Q: What does ML-r²SCAN+rVV10 with HSE06 band edges give for P vacancy in CaP7 in P21/c (in the growth that favours it most) (remark: further charges may be stable)?
A: The defect formation energy at mid-gap is 1.43 eV.

Task: estimate the ML-r²SCAN+rVV10 with HSE06 band edges result for S vacancy in KIn3S5 in P42/mnm (in the growth that favours it most) (remark: further charges may be stable).
Answer: defect formation energy at mid-gap 0.62 eV